# Values estimated by a neural network

1. a-AuNiZrB (atomic ratio Au:Ni:Zr:B = 61:19:5:15): ML-r²SCAN (remark: a learned potential made the glass) formation energy -0.10 eV/atom
2. melt-quenched amorphous Sc20.2Si16.5O63.3: ML-r²SCAN+rVV10 (remark: a learned potential made the glass) formation energy -3.39 eV/atom
3. amorphous Co42Ta42Nb16 oxide: ML-r²SCAN+rVV10 (remark: a learned potential made the glass) formation energy -2.64 eV/atom
4. melt-quenched amorphous Zr36.9O41.6N21.5: ML-r²SCAN+rVV10 (remark: a learned potential made the glass) formation energy -2.94 eV/atom
5. melt-quenched amorphous YPTeS (atomic ratio Y:P:Te:S = 21:11:42:26): ML-r²SCAN+rVV10 (remark: a learned potential made the glass) formation energy -0.68 eV/atom
6. melt-quenched amorphous Sn29.3Al2.4Zr2O66.3: ML-r²SCAN+rVV10 (remark: a learned potential made the glass) formation energy -1.93 eV/atom
7. amorphous Fe58Co30Y8Ta4: ML-r²SCAN (remark: a learned potential made the glass) formation energy 0.07 eV/atom
8. melt-quenched amorphous Si25Mg8.4Al3.3O63.3: ML-r²SCAN+rVV10 (remark: a learned potential made the glass) formation energy -2.99 eV/atom